Properties predicted by machine learning for real and hypothetical materials

When Zn0.5Cd0.5S0.375Se0.625/Al0.625Ga0.375As0.5625P0.4375 on InAs(001) is calculated with ML-HSE06 + spin-orbit coupling (remark: this method failed a lab check), the electron barrier from the first layer into the second is 0.24 eV.

We ran ML-HSE06 + spin-orbit coupling on a HgₓCd₁₋ₓS (x = 0.625)/InAs heterostructure (substrate: InAs(001)) (remark: this method failed a lab check) and found that its electron barrier from the first layer into the second is 0.18 eV.

When an InₓAl₁₋ₓP (x = 0.5625)/AlAs heterostructure (substrate: In₀.₃₁₂₅Ga₀.₆₈₇₅P(001)) is calculated with ML-HSE06 + spin-orbit coupling (remark: this method failed a lab check), the electron barrier from the first layer into the second is -0.09 eV.

We ran ML-HSE06 + spin-orbit coupling on an InₓAl₁₋ₓAs (x = 0.0625)/In₀.₆₈₇₅Ga₀.₃₁₂₅As₀.₅P₀.₅ heterostructure (substrate: InP(001)) (remark: this method failed a lab check) and found that its electron barrier from the first layer into the second is -0.54 eV.

We ran ML-HSE06 + spin-orbit coupling on GaAs0.375Sb0.625/AlAs0.5625Sb0.4375 on GaAs(001) (remark: this method failed a lab check) and found that its electron barrier from the first layer into the second is -0.19 eV.

We ran ML-HSE06 + spin-orbit coupling on an InP₁₋ₓSbₓ (x = 0.25)/Al₀.₁₂₅Ga₀.₈₇₅As₀.₁₂₅Sb₀.₈₇₅ heterostructure (substrate: InP(110)) (remark: this method failed a lab check) and found that its electron barrier from the first layer into the second is 0.46 eV.

When a HgₓCd₁₋ₓS (x = 0.25)/GaAs₁₋ₓSbₓ (x = 0.3125) heterostructure (substrate: InP(001)) is calculated with ML-HSE06 + spin-orbit coupling (remark: this method failed a lab check), the electron barrier from the first layer into the second is 0.50 eV.

When In0.5625Ga0.4375As/AlAs0.375Sb0.625 on InP(001) is calculated with ML-HSE06 + spin-orbit coupling (remark: this method failed a lab check), the electron barrier from the first layer into the second is 0.92 eV.

We ran ML-HSE06 + spin-orbit coupling on a GaAs₁₋ₓPₓ (x = 0.9375)/Al₀.₇₅Ga₀.₂₅As₀.₆₈₇₅Sb₀.₃₁₂₅ heterostructure (substrate: GaAs(001)) (remark: this method failed a lab check) and found that its electron barrier from the first layer into the second is 0.11 eV.

We ran ML-HSE06 + spin-orbit coupling on a GaSb/InₓAl₁₋ₓAs (x = 0.375) heterostructure (substrate: InP(001)) (remark: this method failed a lab check) and found that its electron barrier from the first layer into the second is -0.21 eV.

When an InAs₁₋ₓSbₓ (x = 0.125)/HgₓCd₁₋ₓSe (x = 0.375) heterostructure (substrate: ZnTe(110)) is calculated with ML-HSE06 + spin-orbit coupling (remark: this method failed a lab check), the electron barrier from the first layer into the second is -0.11 eV.

We ran ML-HSE06 + spin-orbit coupling on a Si₁₋ₓSnₓ (x = 0.125)/Si₁₋ₓGeₓ (x = 0.1875) heterostructure (substrate: Si₀.₅Ge₀.₅(001)) (remark: this method failed a lab check) and found that its electron barrier from the first layer into the second is -0.11 eV.

We ran ML-HSE06 + spin-orbit coupling on an InₓGa₁₋ₓAs (x = 0.3125)/ZnS₁₋ₓTeₓ (x = 0.375) heterostructure (substrate: GaAs(001)) (remark: this method failed a lab check) and found that its electron barrier from the first layer into the second is 0.61 eV.

We ran ML-HSE06 + spin-orbit coupling on an InₓAl₁₋ₓN (x = 0.375)/MgₓZn₁₋ₓO (x = 0.375) heterostructure (substrate: ZnO(0001)) (remark: this method failed a lab check) and found that its electron barrier from the first layer into the second is 0.50 eV.

We ran ML-HSE06 + spin-orbit coupling on a ZnₓCd₁₋ₓSe (x = 0.1875)/InₓAl₁₋ₓP (x = 0.3125) heterostructure (substrate: InP(001)) (remark: this method failed a lab check) and found that its electron barrier from the first layer into the second is 0.55 eV.

When an AlAs₁₋ₓSbₓ (x = 0.375)/In₀.₂₅Al₀.₁₈₇₅Ga₀.₅₆₂₅As heterostructure (substrate: InP(001)) is calculated with ML-HSE06 + spin-orbit coupling (remark: this method failed a lab check), the electron barrier from the first layer into the second is -0.52 eV.

We ran ML-HSE06 + spin-orbit coupling on an InₓAl₁₋ₓP (x = 0.8125)/GaAs₁₋ₓSbₓ (x = 0.625) heterostructure (substrate: InP(001)) (remark: this method failed a lab check) and found that its electron barrier from the first layer into the second is -0.01 eV.

When In0.4375Ga0.5625As0.1875P0.8125/ZnSe0.8125Te0.1875 on Zn0.375Cd0.625S(001) is calculated with ML-HSE06 + spin-orbit coupling (remark: this method failed a lab check), the electron barrier from the first layer into the second is 0.13 eV.

We ran ML-HSE06 + spin-orbit coupling on an InₓGa₁₋ₓSb (x = 0.1875)/InₓGa₁₋ₓP (x = 0.8125) heterostructure (substrate: GaSb(001)) (remark: this method failed a lab check) and found that its electron barrier from the first layer into the second is -0.36 eV.

We ran ML-HSE06 + spin-orbit coupling on an AlₓGa₁₋ₓSb (x = 0.125)/InₓAl₁₋ₓSb (x = 0.125) heterostructure (substrate: In₀.₅Al₀.₅As(001)) (remark: this method failed a lab check) and found that its electron barrier from the first layer into the second is -0.11 eV.

When an InₓGa₁₋ₓAs (x = 0.6875)/In₀.₁₂₅Al₀.₈₁₂₅Ga₀.₀₆₂₅As₀.₄₃₇₅Sb₀.₅₆₂₅ heterostructure (substrate: InP(001)) is calculated with ML-HSE06 + spin-orbit coupling (remark: this method failed a lab check), the electron barrier from the first layer into the second is 1.07 eV.

When AlP/In0.1875Ga0.8125As0.375Sb0.625 on InP(001) is calculated with ML-HSE06 + spin-orbit coupling (remark: this method failed a lab check), the electron barrier from the first layer into the second is 0.24 eV.

We ran ML-HSE06 + spin-orbit coupling on an InSb/In₀.₃₇₅Al₀.₆₂₅As₀.₁₈₇₅Sb₀.₈₁₂₅ heterostructure (substrate: InP₀.₈₁₂₅Sb₀.₁₈₇₅(110)) (remark: this method failed a lab check) and found that its electron barrier from the first layer into the second is 0.53 eV.

We ran ML-HSE06 + spin-orbit coupling on an Al₀.₂₅Ga₀.₇₅As₀.₀₆₂₅Sb₀.₉₃₇₅/AlAs heterostructure (substrate: GaAs₀.₃₁₂₅Sb₀.₆₈₇₅(001)) (remark: this method failed a lab check) and found that its electron barrier from the first layer into the second is -0.40 eV.

When In0.375Al0.1875Ga0.4375As/Si0.4375Ge0.53125Sn0.03125 on InP(110) is calculated with ML-HSE06 + spin-orbit coupling (remark: this method failed a lab check), the electron barrier from the first layer into the second is -0.13 eV.

When an In₀.₈₁₂₅Ga₀.₁₈₇₅P₀.₆₂₅Sb₀.₃₇₅/In₀.₃₁₂₅Al₀.₅₆₂₅Ga₀.₁₂₅P₀.₆₂₅Sb₀.₃₇₅ heterostructure (substrate: InP(001)) is calculated with ML-HSE06 + spin-orbit coupling (remark: this method failed a lab check), the electron barrier from the first layer into the second is 0.48 eV.

When In0.1875Al0.8125Sb/AlAs0.3125Sb0.6875 on Al0.875Ga0.125Sb(001) is calculated with ML-HSE06 + spin-orbit coupling (remark: this method failed a lab check), the electron barrier from the first layer into the second is -0.31 eV.

We ran ML-HSE06 + spin-orbit coupling on an InₓGa₁₋ₓSb (x = 0.0625)/InₓGa₁₋ₓAs (x = 0.3125) heterostructure (substrate: InP(001)) (remark: this method failed a lab check) and found that its electron barrier from the first layer into the second is -0.76 eV.

We ran ML-HSE06 + spin-orbit coupling on a HgₓMg₁₋ₓSe (x = 0.0625)/ZnₓMg₁₋ₓSe (x = 0.75) heterostructure (substrate: InP(001)) (remark: this method failed a lab check) and found that its electron barrier from the first layer into the second is -0.13 eV.

We ran ML-HSE06 + spin-orbit coupling on a CdSe₁₋ₓTeₓ (x = 0.6875)/GaAs₁₋ₓPₓ (x = 0.9375) heterostructure (substrate: InAs(001)) (remark: this method failed a lab check) and found that its electron barrier from the first layer into the second is -0.24 eV.

When an Al₀.₉₃₇₅Ga₀.₀₆₂₅As₀.₁₂₅Sb₀.₈₇₅/AlₓGa₁₋ₓP (x = 0.625) heterostructure (substrate: InAs(001)) is calculated with ML-HSE06 + spin-orbit coupling (remark: this method failed a lab check), the electron barrier from the first layer into the second is -0.87 eV.

We ran ML-HSE06 + spin-orbit coupling on In0.0625Al0.4375Ga0.5P/In0.5Al0.5As0.75Sb0.25 on AlP(001) (remark: this method failed a lab check) and found that its electron barrier from the first layer into the second is -0.24 eV.